ML-r2SCAN+D3 predicts that AsSbTe glass (atomic ratio As:Sb:Te = 8:22:70) (remark: a learned potential made the glass) has an estimated band gap excluding tail states of 0.87 eV.
ML-r²SCAN gives TaNb6In7N5 (space group P1) a compression modulus of 128 GPa.
ML-r2SCAN+rVV10 with HSE06 band edges gives P4/nmm BiOCl(001) on I4mm Pb2ZrTiO6(110) [perovskite (100)] a valence band discontinuity ΔE_v (positive if higher in BiOCl) of -2.82 eV.
ML-r²SCAN gives a stack with a mixed oxide of boron (75%) and lead (25%) between amorphous SiO2 and amorphous HfO2 (remark: a learned potential made the glass; this method failed a lab check; the HfO2 is largely crystalline) a threshold voltage shift ΔV_th of -0.513 V.
ML-r²SCAN gives Cr in an hcp Co matrix (T = 900 K) a ΔG_seg at grain boundaries of -0.17 eV.
ML-r²SCAN gives a neutral V_O center in Cr1 Cs1 O4 Tl1 (space group P21/m) (O-rich conditions) a defect formation enthalpy ΔH_f of 3.57 eV.
ML-r²SCAN predicts that a film of crystalline ZrTa on Al2O3 (remark: a learned potential made the glass) has an unrelaxed work of adhesion of 3.72 J m⁻².
ML-r2SCAN+rVV10 gives a rhombohedral InSe (0001)/hexagonal LaGa2 (0001) junction (remark: this method failed a lab check) a work of separation per unit area of 2.02 J m⁻².
ML-r²SCAN predicts that the Cs3 O21 P7 Pb2 (0 1 0) surface (space group P-1) has a r²SCAN adsorption energy of H of 1.31 eV.
ML-r²SCAN gives Co9 Ni6 Y10 Zr10 (space group R3m) a shear elastic modulus of 38.0 GPa.
ML-r²SCAN gives SbTe glass (atomic ratio Sb:Te = 47:53) (remark: a learned potential made the glass) a static relative permittivity of 41.8.
ML-r²SCAN predicts that ScZr2Ga (space group P4/mmm) has an estimated band-gap energy of 0.00 eV.
ML-r2SCAN+rVV10 predicts that the C5 Na1 Sn4 (0 0 1) surface (space group I4/m) has a work function of 3.96 eV.
ML-r²SCAN predicts that Mn1 O48 Pb16 Zr15 (space group P1) has an estimated band-gap energy of 1.96 eV.
ML-r²SCAN gives Ni9Ag2Sn2Ru2Pt9 (space group C2) a plasma energy of 3.05 eV.
ML-r²SCAN gives As1 O4 Sb1 (space group Pna21) a hole effective mass m_h* of 2.31 m₀.
ML-r2SCAN with HSE06 band edges gives a F_Se center in Se5 Th2 (space group Pbcn) (in the growth limit that most favours this defect) (remark: further charges may be stable) a defect formation energy with E_F halfway between the VBM and CBM of 1.40 eV.
ML-r2SCAN with HSE06's shift predicts that InZnS glass (atomic ratio In:Zn:S = 24:21:55) (remark: a learned potential made the glass; this method failed a lab check) has an estimated Tauc band gap of 1.91 eV.
ML-r²SCAN predicts that Sc1 Zn17 Zr1 (space group R3m) has an estimated band-gap energy of 0.00 eV.
ML-HSE06 gives K3Ti2Br9 (space group P21) an estimated band-gap energy of 2.45 eV.
ML-r2SCAN+rVV10 predicts that an orthorhombic YSi (010)/rhombohedral Sb2TeSe2 (0001) junction (remark: this method failed a lab check) has a work of separation per unit area of 1.23 J m⁻².
ML-r²SCAN predicts that Ba3 Pd2 S1 (space group P63/mmc) has an effective mass of electrons of 0.55 m₀.
ML-r²SCAN predicts that Fe1 Ir1 Sn1 (space group F-43m) has a compression modulus of 154 GPa.
ML-r²SCAN predicts that K in contact with O-terminated diamond (001) has a specific interface energy γ_i of -2.75 J m⁻².
ML-r2SCAN+U predicts that La1 Mo1 O3 (space group R-3c) has a shear elastic modulus of 59 GPa.
ML-PBEsol gives the C13 Zr15 (1 3 0) surface (space group Immm) a work function of 3.55 eV.
ML-r²SCAN predicts that Ag2 S5 Sr2 Ti1 (space group C2/m) has an effective mass of electrons of 0.80 m₀.
ML-HSE06 + SOC gives the ZnS0.25Se0.75/Ge heterojunction, strained to GaAs (001) (remark: this method failed a lab check) a conduction band discontinuity ΔE_c (positive if higher in Ge) of -0.09 eV.
ML-r2SCAN+rVV10 predicts that Ir(001) on TiAl-ended Ti3AlC(001) (antiperovskite structure) (remark: this method failed a lab check) has an interface separation energy of 5.42 J m⁻².
ML-HSE06 predicts that the Al1 La1 O3 (0 0 1) surface (space group Pnma) (from the bulk band edges) has an ionization potential (IP) of 7.37 eV.
ML-r2SCAN+rVV10 predicts that amorphous In48Ge5Se47 (remark: a learned potential made the glass) has an energy of formation ΔE_f of -0.44 eV/atom.
ML-r2SCAN+rVV10 predicts that P63/mmc AgAlO2(10-10) on P63/mmc BaAgSb(10-12) (remark: this method failed a lab check) has a work of separation per unit area of 0.92 J m⁻².